{"formula": "glassy 19.8Ta₂O₅·38.3HfO₂·25.1TiO₂·16.8ZrO₂", "xc": "ML-r2SCAN", "remark": "a learned potential made the glass", "static dielectric constant": 20.9}
{"formula": "ordered LaMg₀.₇₅Zn₀.₂₅", "sg": "P4/mmm, no. 123", "case": "(111) surface plane", "xc": "ML-r2SCAN", "surface energy [J/m2]": 0.91}
{"formula": "P63/mmc Ti2AlN(0001) on P-62m CaAgP(10-10)", "xc": "ML-r²SCAN+rVV10 with HSE06 band edges", "remark": "this method failed a lab check", "electron barrier [eV]": -0.11}
{"formula": "glassy 71.2SiO₂·13Y₂O₃·15.8CaO", "xc": "ML-r²SCAN with HSE06's shift", "remark": "a learned potential made the glass; this method failed a lab check", "predicted Tauc gap [eV]": 6.55}
{"formula": "glassy 77.2HfO₂·8.7La₂O₃·14.1SiO₂", "xc": "ML-r²SCAN+rVV10", "remark": "a learned potential made the glass", "Young's modulus [GPa]": 122}
{"formula": "Fr₂RbGaF₆", "sg": "Fm-3m, no. 225", "case": "(211) surface plane", "xc": "ML-r²SCAN+D4", "surface energy [J/m2]": 0.41}
{"formula": "Th₂HfO₆", "sg": "P-3m1, no. 164", "case": "(0001) surface plane", "xc": "ML-r2SCAN", "ionization energy [eV]": 6.07}
{"formula": "MnSi/GaSb(001) interface", "xc": "ML-r2SCAN", "interface energy [J/m²]": 2.11}
{"formula": "amorphous MgGeO₃ gate dielectric on GaAs", "xc": "ML-r²SCAN with hybrid band edges", "remark": "a learned potential made the glass; this method failed a lab check", "electron barrier [eV]": 1.10}
{"formula": "Fe(110) on Sr-ended SrHfO3(010) (orthorhombic perovskite structure)", "xc": "ML-r²SCAN+rVV10 with HSE06 band edges", "electron barrier [eV]": 1.94}
{"formula": "Ac₄AgS₂", "sg": "Cmcm, no. 63", "case": "(111) surface plane", "xc": "ML-r²SCAN+rVV10", "surface energy [J/m2]": 0.84}
{"formula": "monolayer BiOI on PdTe2", "xc": "ML-r²SCAN+rVV10 with HSE06 band edges", "remark": "this method failed a lab check", "electron barrier [eV]": -0.06}